compound & theory & remark & work of separation [J/m²] \\
\hline
P-4m2 InGaP2(001) [zincblende (100)] on I4/mmm KrF2(112) & ML-r2SCAN+rVV10 & this method failed a lab check & 2.8 \\